Note: every value here is a machine-learned estimate of the named method's result; none was calculated or measured. Some random noise has been added.

Applied to MgO with interstitial B sitting right next to Pd at a site normally held by Mg, estimated HSE06 gives the binding energy (cost of moving the two defects far apart, all species neutral) as 3.8 eV.
Using estimated HSE06, we find that the pair binding strength (energy by which the neutral pair lies below its separate neutral constituents) for substitutional Re on the Sc site adjacent to the Cr_i defect in Sc2O3 is about 1.5 eV.
Method: estimated HSE06; property: binding energy (drop in energy from two distant neutral defects to one neutral pair); structure: 3C-SiC containing an extra Li atom between lattice sites and an extra Sc atom between lattice sites as nearest neighbours; value: about 1.1 eV.
For the 1NN complex of a vacancy left by a missing Mg atom with substitutional Br on the O site in rock-salt MgO, the binding energy (neutral pair relative to its separate neutral parts, positive if bound) expected from estimated HSE06 is about 6.3 eV.
